Machine-learning estimates, not calculations

The B_Hf-Mg_Hf complex in monoclinic HfO2 was studied in ML-estimated HSE06 (remark: shallow levels aren't counted), where its thermodynamic 0/-1 level above the valence band equals 1.11 eV. Within estimated HSE06, Ag substituting for C as a nearest neighbour of substitutional Sc on the Si site in 4H-SiC (remark: shallow levels aren't counted) is found to have a 0/-1 charge-state transition energy above the VBM of 1.44 eV. Li replacing an Al atom next to Si at an O site in α-Al2O3 (space group R-3c) was studied in estimated HSE06, where its binding energy (positive if they attract) (Li_Al(-2) + Si_O(+6) → Li_Al–Si_O(+4)) equals 5.53 eV.